Estimates, from a fitted model

# ML-estimated hardness H [GPa]; ML-estimated shear modulus [GPa]; ML-estimated elastic modulus [GPa]; ML-estimated Debye temperature θ_D [K]; ML-estimated bulk modulus [GPa]
SrErAgS3 2.27 32.0 81 263 61
Bi0.45Sb1.55Te3 (R-3m) 0.59 19.4 49.5 166 39
Zn2Sn(InS3)2 2.06 20.4 52 244 42
Cr2C (dichromium carbide) (P63/mmc) 15.0 137 338 672 240
Co-Ru-Al-Ga compound CoRuAlGa (Fm-3m) 7.6 108 271 494 200
praseodymium palladium oxide (PrPd2O2) 4.79 44.7 120 287 150
titanium iron germanide (TiFe2Ge2) 8.0 76 201 429 160
lanthanum praseodymium chloride (La0.995Pr0.005Cl3) 0.98 16.1 41.8 238 37
C0.6N0.4 8.0 19.7 47.8 447 24
rubidium nickel carbide (RbNiC2) 3.56 15.6 41.3 234 31
B2Hf0.7Nb0.3 20.8 246 556 731 260
Zr12SiC10 16.0 148 351 649 190
RbZn2N3O7 1.42 14.4 38.1 270 32
MnGeAu2 1.81 17.0 48.0 143 110
N0.0082Ti0.8118Ta0.1Al1.08 (P4/mmm) 4.02 75 188 511 110
cobalt ruthenium platinum fluoride (CoRuPtF) 3.45 78 202 326 200